These calculated values have been blurred a little, so none is exact

crystal  space group  case  theory  remark  result
monoclinic HfO₂  P2₁/c  scandium–vacancy complex (Sc_Hf–V_O)  approximate DFT-HSE06  -  (+/0) charge transition level above the VBM 3.67 eV
α-Al₂O₃  R-3c  fluorine–yttrium complex (F_O–Y_Al)  approximate DFT-HSE06  some electrons of F_O–Y_Al(-2) may be the host's own  (−/2−) charge transition level above the VBM 7.59 eV
ordered Hf₀.₅Zr₀.₅O₂  Pc  hafnium-site tungsten (W_Hf), compositionally ordered alloy  approximate DFT-HSE06  some electrons of W_Hf(-3) may be the host's own  (−/3−) charge transition level above the VBM 4.91 eV
GaN  -  tin–vacancy complex (Sn_Ga–V_Ga)  approximate DFT-HSE06  -  (+/0) charge transition level above the VBM 0.94 eV
3C-SiC  F-43m  vacancy–hydrogen complex (V_Si–Hᵢ)  approximate DFT-HSE06  v_Si–H_i(+1) can rearrange into a lower defect; v_Si–H_i can rearrange into a lower defect  (+/0) charge transition level above the VBM 0.17 eV